Output of a DFT surrogate for known or invented materials.

According to ML-r²SCAN+rVV10, triclinic CsTaPd3Se6Br12 in P-1, triclinic has an estimated energy band gap of 1.33 eV. At the ML-r2SCAN level, monoclinic Cs2LiTl2Hg4F17 in C2/c, monoclinic shows a heat of formation of -2.08 eV per atom.